These calculated values have been blurred a little, so none is exact.

Turning to vacancy-assisted diffusion of substitutional iron on aluminum sites in zinc blende AlAs (#216, q = -3, unpaired electrons: 5), the approximate HSE06 migration barrier (in all three dimensions) amounts to 1.55 eV.
The approximate r2SCAN functional places the migration barrier (within the (1 0 0) plane) for Ar_i diffusion in monoclinic ZrO2 (#14, q = 0) at about 1.81 eV.
Next is Ar migration by the interstitial mechanism in Si3N4 (P63/m, β-phase, charge 0), where approximate HSE06 puts the migration barrier (along [0 0 1]) at 0.25 eV.
In approximate HSE06, the migration barrier (within the (0 0 1) plane) associated with H_i diffusion in wurtzite AlN (#186, q = +1) is about 1.32 eV.
Here the migration barrier (in all three dimensions) for As_i diffusion in zinc blende GaP (#216, q = +1) is given by approximate r2SCAN as about 0.64 eV.
Estimated migration barrier (in all three dimensions) for Ni_i diffusion in fluorite-type CaF2 (#225, q = +2, unpaired electrons: 2) (approximate r2SCAN): about 1.9 eV.
In the case of Pd_i diffusion in corundum Al2O3 (#167, q = +2, unpaired electrons: 2) (remark: If the spin changes on the way, to 0 unpaired electrons, the barrier in r2SCAN could be as low as 2.42 eV; If the spin changes on the way, to 0 unpaired electrons, the barrier in HSE06 could be as low as 2.41 eV), the migration barrier (in all three dimensions) from approximate r2SCAN is about 3.13 eV.
For vacancy-assisted diffusion of substitutional tellurium on silicon sites in 4H-SiC (#186, q = +1, unpaired electrons: 1), we find the approximate r2SCAN migration barrier (within the (0 0 1) plane) to be about 5.84 eV.
For vacancy-assisted diffusion of substitutional silicon on titanium sites in rock salt TiN (#225) (remark: The lowest form has the vacancy as far from the guest as the definition allows, so they may repel, and be kept together only by the definition), the migration barrier (in all three dimensions) expected from approximate r2SCAN is about 3.39 eV.
In the approximate HSE06 description of Br_i diffusion in zircon-type HfSiO4 (#141, q = -1) (remark: In r2SCAN a form with the displaced host atom further from the guest, or the host further rearranged, lies up to 1.1 eV below the lowest compact form), the migration barrier (along [0 0 1]) is about 0.36 eV.
With exchange and correlation described by approximate HSE06, the migration barrier (in all three dimensions) for Sn_i diffusion in rock salt MgO (#225, q = +4) is about 3.31 eV.
